Rough figures, taken from calculations and perturbed at random.

This section concerns Si on the Al site complexed with Hf on the Al site in alpha-Al2O3, whose Eb (positive if bound) for neutral pair from neutral constituents in approximate hybrid DFT (HSE06) is 2.42 eV.
At the approximate r²SCAN (Ansatz, on VASP's structure) level, the change in electron barrier height (ΔΦB,n) for the Si/amorphous Ti0.50Si0.50 interface (sample 11) with Se in place of Si at site 3 of layer 2 (neighboring atoms: 3 Ti and 3 Si) is 0.0 eV.
Based on approximate DFT (r2SCAN), the change in the band offsets of Si0.5Ge0.5 relative to Si for Pb in place of Ge or Si at the interface of Si0.5Ge0.5 on Si(111) (0.65×10¹⁴ per cm²) (remark: the alloy is an ordered stand-in) is estimated at -0.01 eV.
For the trigonal SiTe2(0001)/trigonal PtS2(0001) contact (remark: this method failed a lab check: a barrier's change between two metals on one substrate), the Schottky barrier Φp expected from approximate r²SCAN+rVV10 with HSE06 band edges is 0.79 eV.
Our approximate hybrid DFT (HSE06) estimate of the (−2/−1) level's depth below the conduction band minimum for interstitial H complexed with Hf on the Al site in α-Al2O3 is 0.42 eV.
For vacancy-assisted diffusion of substitutional Ru on Ta sites in bcc Ta (Im-3m, cubic), we find the approximate DFT (r2SCAN) energy of the highest-lying transition state in which the impurity atom moves to be 2.2 eV.
The table lists the approximate HSE06 + spin-orbit coupling conduction band offset Ec(Al0.6875Ga0.3125As) − Ec(GaAs0.625P0.375) for a GaP0.375As0.625/Ga0.3125Al0.6875As heterostructure on GaAs(110) as 0.17 eV.
The approximate DFT (r2SCAN) solute partitioning energy from silicon into Si0.75Ge0.25 for N incorporated on Ge or Si sites at the boundary between the Si0.75Ge0.25 layer and the underlying Si(001) (1.69×10¹⁴ cm⁻²) (remark: another sort of site lies lower; the alloy is an ordered stand-in; a nearly equal site gives another shift) is -0.24 eV.
For reference, the approximate DFT (r2SCAN) dopant energy at the interface relative to that in bulk GaSb for the copper interstitial at the interface between InAs and the GaSb(001) substrate (1.33×10¹⁴ cm⁻²) is -0.1 eV.
Note that the approximate hybrid DFT (HSE06) Eb (positive if bound) for Al(Zr) (q = 0) + Hf(Zr) (q = 0) -> (Al(Zr)–Hf(Zr)) (q = 0) for Al on Zr's site next to Hf on Zr's site in monoclinic ZrO2 (P21/c) is -0.27 eV.
Result for a (10-12) grain boundary in Ru with interstitial S at site 2, approximate DFT (r2SCAN) level, GB segregation energy E_seg per defect: -1.3 eV.
The Schottky barrier Φn for Ti5Si3 on Si(001), with segregated Sr (remark: this method failed its lab check), according to approximate r²SCAN with HSE06 band edges, is 0.2 eV.
Entry for Sc on the Hf site complexed with Mg on the Hf site in ferroelectric orthorhombic HfO2 (remark: the host may rearrange around Mg_Hf–Sc_Hf(+1)): approximate hybrid DFT (HSE06) (0/+1) level relative to the valence band maximum = 0.66 eV.
